## SrIn2Ru (space group P4/mmm)
ML-DFT (r2SCAN) results
hyperbolic spectral bandwidth Δ(ħω): 0.00 eV

## Pd5YSn (space group #15)
ML-DFT (r2SCAN) results
hyperbolic spectral bandwidth Δ(ħω): 0.00 eV

## Sc2ZnHf (space group #123)
ML-DFT (r2SCAN) results
hyperbolic spectral bandwidth Δ(ħω): 0.00 eV

## Li3Ca2ZnGa7Pd9 (space group P-4m2)
ML-DFT (r2SCAN) results
hyperbolic spectral bandwidth Δ(ħω): 0.00 eV

## Pr4Y2Ti2SbS3 (space group P-6m2)
ML-DFT (r2SCAN) results
hyperbolic spectral bandwidth Δ(ħω): 0.00 eV

## BaMgAlIn2 (space group #119)
ML-DFT (r2SCAN) results
hyperbolic spectral bandwidth Δ(ħω): 0.00 eV

## Ti2CuAl3 (space group #166)
ML-DFT (r2SCAN) results
hyperbolic spectral bandwidth Δ(ħω): 0.00 eV

## Ti3Nb2V15Cr3Sn3 (space group #63)
ML-DFT (r2SCAN) results
hyperbolic spectral bandwidth Δ(ħω): 0.00 eV

## MgGa3 (space group #194)
ML-DFT (r2SCAN) results
hyperbolic spectral bandwidth Δ(ħω): 0.00 eV

## Y2RhGa8 (space group #123)
ML-DFT (r2SCAN) results
hyperbolic spectral bandwidth Δ(ħω): 0.00 eV

## RhRu2Pt9 (space group #1)
ML-DFT (r2SCAN) results
hyperbolic spectral bandwidth Δ(ħω): 0.00 eV

## V5In3Cr (space group #193)
ML-DFT (r2SCAN) results
hyperbolic spectral bandwidth Δ(ħω): 0.00 eV

## CaRhPtSi2 (space group I-4m2)
ML-DFT (r2SCAN) results
hyperbolic spectral bandwidth Δ(ħω): 0.00 eV

## VMoCo2 (space group #123)
ML-DFT (r2SCAN) results
hyperbolic spectral bandwidth Δ(ħω): 0.00 eV

## Ca2Cu4NiSc3 (space group #115)
ML-DFT (r2SCAN) results
hyperbolic spectral bandwidth Δ(ħω): 0.00 eV

## SrAg6Al6 (space group #71)
ML-DFT (r2SCAN) results
hyperbolic spectral bandwidth Δ(ħω): 0.00 eV

## TcNb2Ir3 (space group Cmmm)
ML-DFT (r2SCAN) results
hyperbolic spectral bandwidth Δ(ħω): 0.00 eV

## Sc2PtGa2 (space group #12)
ML-DFT (r2SCAN) results
hyperbolic spectral bandwidth Δ(ħω): 0.00 eV

## kuramite Cu3SnS4
ML-DFT (r2SCAN) results
hyperbolic spectral bandwidth Δ(ħω): 0.00 eV

## Ba3Pd2Ag2 (space group #71)
ML-DFT (r2SCAN) results
hyperbolic spectral bandwidth Δ(ħω): 0.00 eV

## CaLaNi3P4Rh (space group P4/nmm)
ML-DFT (r2SCAN) results
hyperbolic spectral bandwidth Δ(ħω): 0.00 eV

## ScMn3P2 (space group #12)
ML-DFT (r2SCAN) results
hyperbolic spectral bandwidth Δ(ħω): 0.00 eV

## Al7V2FeCu2 (space group C2/m)
ML-DFT (r2SCAN) results
hyperbolic spectral bandwidth Δ(ħω): 0.00 eV

## Sr2Al3SBi4 (space group #115)
ML-DFT (r2SCAN) results
hyperbolic spectral bandwidth Δ(ħω): 0.72 eV